Estimates from a network trained on simulations for real and hypothetical materials:

| crystal | space group | case | theory | result |
|---|---|---|---|---|
| CdTe | P6422 | Cd and Te on each other's sites, charge: 0 | ML-r2SCAN+rVV10 | energy to exchange two nearby atoms 3.16 eV |
| Cs2Se3 (010) (Cmc21)/germanium dioxide (10-11) (P3121) heterojunction | - | - | ML-r2SCAN+rVV10 with HSE06 band edges | valence offset (film less substrate) 3.79 eV |
| K5Mo4SbO16 (012) surface | #2 | - | ML-r2SCAN+rVV10 | ionization potential 5.76 eV |
| NiZnBe2 | Fm-3m | - | ML-PBEsol | resistivity at 300 K 6.4 μΩ cm |